Surrogate-model predictions

Sr2PdO3(001) covered by KLaTe2(10-14) by surrogate r2SCAN+rVV10 => work of separation (WoS) 0.6 J/m^2